Estimates, from a fitted model

For each compound: ML-estimated hardness [gigapascals]; ML-estimated coefficient of thermal conductivity [W/mK]; ML-estimated characteristic Debye temperature [K]; ML-estimated volume per atom [Å³/atom]; ML-estimated modulus of compression [GPa]
Eu4B3C4, 7.1 7.9 332 15.54 80
Hf3Tl6As6W2S22, 0.90 0.62 181 24.7 25.6
Y5As4, 4.94 2.4 294 24.2 85
DySe0.85S0.15, 3.33 16 229 22.8 87
CeAl4C4, 11.4 9 643 12.50 154
HfZrWTaC4, 21.9 18 583 11.54 287
Ti0.16Nb0.84C, 30.0 40 810 10.89 292
PdYTe, 2.97 8 201 23.1 78